Estimates for ideal, clean interfaces

According to ML-r2SCAN+rVV10, orthorhombic Ag₂BaSnS₄(001) covered by tetragonal InBi(001) (remark: this method failed a lab check: work of separation) has an ideal work of separation (W_sep) of 0.5 J m⁻².

At the ML-r2SCAN+rVV10 level, tetragonal CuInTe₂(103) covered by cubic PrMg(100) (remark: this method failed a lab check: work of separation) shows an ideal work of separation (W_sep) of 2.1 J m⁻².

According to ML-r2SCAN+rVV10, tetragonal ZrS(001) covered by monoclinic TaTe₂(201̄) has an ideal work of separation (W_sep) of 0.5 J m⁻².

According to ML-r2SCAN+rVV10, the Re(0001)–Si₂N₂O(110) (sinoite structure) interface (remark: this method failed its lab check) has a separation work of 2.3 J m⁻².